Q: What does ML-r2SCAN+rVV10 give for P2NO6F3 in P21/m?
A: The heat of formation is -1.89 eV atom⁻¹.

Task: estimate the ML-r²SCAN result for the Sr-In-Sn compound Sr2In2Sn in Fdd2, orthorhombic.
Answer: estimated band gap Eg 0.00 eV

Task: estimate the ML-r²SCAN result for the Mg-In-Ga compound Mg2In3Ga4 in P-1, triclinic.
Answer: heat of formation 0.00 eV atom⁻¹

Task: estimate the ML-r2SCANh result for Zn2SnGe3Te4Se2 in R3m.
Answer: estimated band gap Eg 1.19 eV

Task: estimate the ML-r2SCAN+rVV10 result for C9H7NO2 in P21, monoclinic.
Answer: estimated band gap Eg 2.86 eV

Task: estimate the ML-HSE result for sodium zinc telluride (Na2ZnTe2) in Ibam, orthorhombic.
Answer: estimated band gap Eg 2.48 eV

Task: estimate the ML-r2SCAN+rVV10 result for Ga2Te5 in P21/c.
Answer: electron effective mass 0.40 m0

Q: What does ML-r2SCAN+rVV10 give for As4F6Ga2Ni3 in I41md, tetragonal?
A: The B0 is 76 GPa.

Task: estimate the ML-r²SCAN result for the (110) surface of calcium aluminum niobium oxide (Ca2AlNbO5) in Ima2, orthorhombic.
Answer: E_surf 1.42 J m-2

Q: What does ML-r2SCAN+rVV10 give for ClInS in P21/c, monoclinic?
A: The Tr(κL)/3 of the isotopically pure material at 300 K (BTE, r2SCAN functional) is 1.07 W/m-K.

Task: estimate the ML-PBEsol+U result for LTT La2NiO4 (remark: without LO-TO splitting).
Answer: highest Γ-point phonon frequency 679 cm^-1

Q: What does ML-r2SCAN+rVV10 give for L21 Co2FeAl(111) deposited on hexagonal Pd2Ge(10-10) (remark: this method failed a lab check)?
A: The work of separation is 3.96 J m-2.

Task: estimate the ML-HSE result for the scandium self-interstitial in FOSc in I4/mcm, tetragonal (remark: further charges may be stable).
Answer: (0/−) level relative to the valence band maximum 5.71 eV

Task: estimate the ML-r²SCAN result for the Li-Ag-Hg compound Li2Ag5Hg in Pbam, orthorhombic.
Answer: estimated band gap Eg 0.00 eV

Task: estimate the ML-r²SCAN result for CaBiO2(NO3) in Cm.
Answer: electron effective mass 2.9 m0

Q: What does ML-r²SCAN give for amorphous B64Si23Zr13 (remark: a learned potential made the glass)?
A: The formation energy per atom (E_form) is -0.04 eV atom⁻¹.